Output of a DFT surrogate for materials that may not exist (not simulated directly).

At the ML-r²SCAN level, amorphous Mg57Ti43 oxide (remark: a learned potential made the glass) shows a static dielectric constant of 17.9.
At the ML-r²SCAN level, cubic Ti3SiN (Pm-3m) shows a predicted band gap of 0.00 eV.